Crystal	Functional	Remark	Static dielectric constant
glassy Si92O8 (ρ = 2.335 g/cm³)	ML-r²SCAN	a learned potential made the glass	15.9
glassy Si28H64N8 (ρ = 1.806 g/cm³)	ML-r²SCAN	a learned potential made the glass	5.80
glassy Sb18S66Te16	ML-r²SCAN	a learned potential made the glass	16.1
glassy 45SnO2-36WO3-11SiO2-8ZnO (mol%)	ML-r²SCAN	a learned potential made the glass	11.3
glassy Si36In20S36Ge8	ML-r²SCAN	a learned potential made the glass	16.9
amorphous Pd47Si30Ba13Ga10 oxide	ML-r²SCAN	a learned potential made the glass	10.9
amorphous Cu56Nb25Hf14Si5 oxide	ML-r²SCAN	a learned potential made the glass	17.0
glassy 29Al2O3-51.6GeO2-12.9ZrO2-6.5TiO2 (mol%)	ML-r²SCAN	a learned potential made the glass	9.9
glassy 81.1ZnO-8.1In2O3-10.8GeO2 (mol%)	ML-r²SCAN	a learned potential made the glass	12.7
amorphous Fe39Si34B27 oxide	ML-r²SCAN	a learned potential made the glass	6.11
glassy 75.4Al2O3-24.6HfO2 (mol%)	ML-r²SCAN	a learned potential made the glass	10.0
glassy 62HfO2-38MgO (mol%)	ML-r²SCAN	a learned potential made the glass	16.7
amorphous Ag64In22Si10Y4 oxide	ML-r²SCAN	a learned potential made the glass	15.5
glassy Si30Sb14S56	ML-r²SCAN	a learned potential made the glass	7.11
amorphous Si50P29Zr21 oxide	ML-r²SCAN	a learned potential made the glass	5.92
glassy Si0.79B0.21O0.651N0.829	ML-r²SCAN	a learned potential made the glass	5.97